{"formula": "Au2AcMg2 (100) surface", "sg": "C2/m", "xc": "ML-r2SCAN+rVV10", "surface energy γ [J m-2]": 1.00}
{"formula": "BiRuO4 (010) surface", "sg": "C2/c", "xc": "ML-r²SCAN", "surface energy γ [J m-2]": 0.76}
{"formula": "lutetium hafnate (010) surface", "sg": "P-1", "xc": "ML-r²SCAN", "surface energy γ [J m-2]": 1.16}
{"formula": "RbPt3In5Ga (11-20) surface", "sg": "P3m1", "xc": "ML-r²SCAN", "surface energy γ [J m-2]": 0.72}